Estimates, from a fitted model

# ML-estimated coefficient of thermal conductivity [W m⁻¹ K⁻¹]
TiSiSn is 38
Ti0.957Nb0.05S2 (P-3m1, No. 164) is 5.1
Zr2Cs5Br13 is 0.44
Sn3Zn3Rb6As2P6 is 1.0
TbCuSF2 is 1.6
MnCaSiH2S5 is 1.6
ZnLi4P2 is 3.5
HfNiBi (F-43m) is 13
AgBiO2 (Fm-3m) is 1.6
Li2Sr3P2F18 is 1.1
YRhSb is 10
Ga0.1SeSn0.9 is 0.78
HgTe0.8S0.2 (F-43m) is 0.71
MnP2Se6 is 4.3
NiCeP3 is 3.3
Ho1.97Ni0.03O3 is 7.5
KTbZnTe3 is 1.0
InGaAlSb3 is 4.4
K4SiSe4 is 0.8
Mg0.82Zn0.18O (Fm-3m, No. 225) is 10
Cs0.8Rb0.2GaS2 is 1.0
K2Te2Sb is 0.67
Ho2GeO5 is 3.5
Zr2KAs3O12 (R-3c, No. 167) is 3.6
Sn2Cr3Zn2Sb6As4 is 1.6
Na8GeSe6 is 1.1
Ag6MnCs4Se6 is 0.38
Bi2Be2Rh is 15
RbCl5Pb2 is 0.47
CuCo0.12Sn1.88S4 is 1.3
RhAg3Gd3S7F25 is 0.9
Mg2C is 20